Estimates for ideal, clean interfaces

compound & theory & remark & work of separation [J/m²] \\
\hline
ErMg (111)/W$_{2}$C (010) & ML-estimated r²SCAN+rVV10 & - & 4.16 \\
P63/mmc Ru(0001) on Cmcm Sr3Sn2O7(100) & ML-estimated r²SCAN+rVV10 & this method failed a lab check: work of separation & 1.01 \\